Estimated by a model fitted to DFT

WC (101̄0) (P6̄m2)/Sr (0001) (P6₃/mmc) stack; ML-r2SCAN+rVV10; work of interfacial separation 2.59 J m⁻²
Pm-3m NdHg(111) on R-3m CaCN2(01-12); ML-r2SCAN+rVV10 (remark: this method failed a lab check: work of separation); work of interfacial separation 0.72 J m⁻²
InTe (111) (Fm3̄m)/YI₃ (0001) (R3̄) stack; ML-r2SCAN+rVV10 (remark: this method failed a lab check: work of separation); work of interfacial separation 0.24 J m⁻²
Co₂AlSi₂ (0001) (P3̄m1)/MgGeAs₂ (110) (I4̄2d) stack; ML-r2SCAN+rVV10 (remark: this method failed a lab check: work of separation); work of interfacial separation 1.37 J m⁻²
Hf (0001) (P6₃/mmc)/AlGaN₂ (100) (Pmc2₁) [wurtzite (11-20)] stack; ML-r2SCAN+rVV10 (remark: this method failed a lab check: work of separation); work of interfacial separation 3.25 J m⁻²
NdTe (100) (Fm3̄m)/In (101) (I4/mmm) stack; ML-r2SCAN+rVV10; work of interfacial separation 0.99 J m⁻²
BeO (112̄0) (P6₃mc)/Rb₂O (110) (Fm3̄m) stack; ML-r2SCAN+rVV10; work of interfacial separation 0.9 J m⁻²
SrH₂ (001) (Pnma)/Cu₃PSe₄ (010) (Pmn2₁) stack; ML-r2SCAN+rVV10; work of interfacial separation 1.14 J m⁻²
NbSi₂ (101̄0) (P6₂22)/Pd₂Si (101̄0) (P6̄2m) stack; ML-r2SCAN+rVV10; work of interfacial separation 3.41 J m⁻²
AlN (0001)A (P6₃mc)/CrCl₃ (0001) (R3̄) stack; ML-r2SCAN+rVV10; work of interfacial separation 0.35 J m⁻²
YSi₂ (112̄0) (P6/mmm)/HfB₂ (0001) (P6/mmm) stack; ML-r2SCAN+rVV10; work of interfacial separation 3.47 J m⁻²
Nb (100) (Im3̄m)/SiO₂ (110) (I4̄2d) stack; ML-r2SCAN+rVV10 (remark: this method failed a lab check: work of separation); work of interfacial separation 2.19 J m⁻²
SmRh (100) (Pm3̄m)/NaYS₂ (0001) (R3̄m) stack; ML-r2SCAN+rVV10 (remark: this method failed a lab check: work of separation); work of interfacial separation 1.08 J m⁻²
RhF₃ (101̄4) (R3̄c)/BaTiO₃ (110) (P4mm) stack; ML-r2SCAN+rVV10; work of interfacial separation 2.33 J m⁻²
PtSn (101̄1) (P6₃/mmc)/Pb (111) (Fm3̄m) stack; ML-r2SCAN+rVV10; work of interfacial separation 1.91 J m⁻²
ZrSi₂ (001) (Cmcm)/CaZnF₄ (001) (I4₁/a) stack; ML-r2SCAN+rVV10 (remark: this method failed a lab check: work of separation); work of interfacial separation 0.95 J m⁻²
Fm-3m Ir(111) on Fm-3m CaS(100); ML-r2SCAN+rVV10 (remark: this method failed a lab check: work of separation); work of interfacial separation 1.41 J m⁻²
V (111) (Im3̄m)/LuIr₂ (100) (Fd3̄m) stack; ML-r2SCAN+rVV10; work of interfacial separation 5.44 J m⁻²
Cs (100) (Im3̄m)/Gd₃BiO₃ (100) (C2/m) stack; ML-r2SCAN+rVV10 (remark: this method failed a lab check: work of separation); work of interfacial separation 1.09 J m⁻²
LiTl (100) (Pm3̄m)/TiO (001) (C2/m) stack; ML-r2SCAN+rVV10; work of interfacial separation 1.65 J m⁻²
HfO₂ (010) (Pbca)/NaN₃ (011̄2) (R3̄m) stack; ML-r2SCAN+rVV10; work of interfacial separation 0.96 J m⁻²
Fd-3m Ge(111) on P-3m1 SnSe2(0001); ML-r2SCAN+rVV10; work of interfacial separation 0.87 J m⁻²
Pm-3m TmIn3(100) on P4/mmm MnPt(110); ML-r2SCAN+rVV10; work of interfacial separation 2.78 J m⁻²
Pt (100) (Fm3̄m)/Ag₂SO₄ (111) (Fddd) stack; ML-r2SCAN+rVV10 (remark: this method failed a lab check: work of separation); work of interfacial separation 1.43 J m⁻²
HfIr₃ (110) (Pm3̄m)/Mo₂N (001) (I4₁/amd) stack; ML-r2SCAN+rVV10; work of interfacial separation 4.26 J m⁻²
CuAu₃ (111) (Pm3̄m)/NbN (101̄0) (P6̄m2) stack; ML-r2SCAN+rVV10; work of interfacial separation 1.42 J m⁻²
FeNi (001) (P4/mmm)/Zr (0001) (P6₃/mmc) stack; ML-r2SCAN+rVV10; work of interfacial separation 3.87 J m⁻²
Ta₂Ni (110) (I4/mcm)/AlF₃ (101̄1) (R3̄c) stack; ML-r2SCAN+rVV10 (remark: this method failed a lab check: work of separation); work of interfacial separation 1.79 J m⁻²
CdCN₂ (011̄2) (R3̄m)/Sc₂S₃ (001) (Fddd) stack; ML-r2SCAN+rVV10; work of interfacial separation 1.3 J m⁻²
TaN (112̄0) (P6̄2m)/YSi₂ (101̄0) (P6/mmm) stack; ML-r2SCAN+rVV10; work of interfacial separation 1.88 J m⁻²
YPt₃ (110) (Pm3̄m)/Rb₂O (111) (Fm3̄m) stack; ML-r2SCAN+rVV10 (remark: this method failed a lab check: work of separation); work of interfacial separation 1.15 J m⁻²
P213 CoSi(111) on F-43m TaRuSb(110); ML-r2SCAN+rVV10 (remark: this method failed a lab check: work of separation); work of interfacial separation 3.49 J m⁻²